README: all listed values are machine-learned estimates of what the stated method would give and should not be cited as calculations or measurements. Some random noise has been added.

The ML-predicted DFT-r2SCAN value of the relaxed separation energy per unit area for a film of tin(100) on tantalum nitride (10-11) (ε-TaN type) with 13.5 atoms of Cr per square nanometre at the interface (remark: not checked against measurements) is about 3.0 J m-2.
Applied to a vacancy whose nearest neighbours include four Te in α-germanium after capturing interstitial F, ML-predicted DFT-HSE06 gives the sequential binding energy (energy with which the preformed neutral cluster holds one further neutral interstitial) as 1.2 eV.
The cluster binding energy (isolated neutral vacancy and dopants minus the neutral cluster) that ML-predicted DFT-HSE06 assigns to a complex of one vacancy and one Mg and three Sb on adjoining lattice sites in silicon is about 6.7 eV.
At the ML-predicted DFT-HSE06 level, the association energy (neutral pair from neutral constituents, energy cost of separating the pair) for an As atom occupying an O lattice site neighboring the Mn interstitial ($\mathrm{As_{O}}$–$\mathrm{Mn_{i}}$) in HfZrO$_4$ (Pc, alloy in an ordered configuration) is 3.02 eV.
For Ru_i-Zn_In in bixbyite In2O3 (Ia-3, #206), the Eb for neutral pair from neutral constituents (positive if bound) expected from ML-predicted DFT-HSE06 is 3.17 eV.
The ML-predicted DFT-HSE06 prediction for the defect-pair binding energy of the nearest-neighbour configuration of one H atom adsorbed on the sheet and an adsorbed Ru atom in 1L molybdenum diselenide (remark: all defects neutral) is 1.4 eV.
If you need the binding energy Eb (neutral pair from neutral constituents, isolated defects minus complex) for Hf on Ce's site next to interstitial F in ceria (CeO2) (Fm-3m), ML-predicted DFT-HSE06 gives 2.7 eV.
The short answer is that the ML-predicted r2SCAN+rVV10 relaxed work of separation for silver(111) bonded to titanium disilicide (111) (C49 type) with 1.2e15 O atoms per square centimetre in between (remark: this method has passed no lab check, and failed one on pairs that react) is 0.6 J m-2.
The ML-predicted r2SCAN+rVV10 value of the relaxed work of separation (cost per unit area of detaching the film, with the impurity on the more favourable face) for indium(101) on rhombohedral MoB2-structured molybdenum diboride (10-14) with 9.6e14 Ti atoms per square centimetre where the two meet (remark: this method has passed no lab check, and failed one on pairs that react) is 3.2 J m-2.
In the ML-predicted DFT-HSE06 description of the Nb interstitial trapped by the vacancy-dopant cluster Sn4V in diamond-cubic germanium, the interstitial trapping energy (energy before capture minus energy after, neutral charge states throughout) is about 2.1 eV.
When substitutional In on the Ge site where pentatitanium trisilicide meets germanium(001) (remark: an idealized interface) is treated with ML-predicted DFT-r2SCAN, the segregation energy per atom (most stable interface position minus a position inside the semiconductor) is about -1.5 eV.
Note that the ML-predicted r2SCAN+rVV10 relaxed work of adhesion for gold(111) on titanium disilicide (111) (C49 type) with a sheet density of 1.4e15 F atoms per cm² where the two meet (remark: this method has passed no lab check, and failed one on pairs that react) is 0.2 J m-2.
